Surrogate-model predictions

{"compound": "skutterudite IrAs₃(110) on a cubic CsPbBr₃(110) substrate", "method": "ML-estimated r2SCAN+rVV10", "work of separation [J/m²]": 0.79}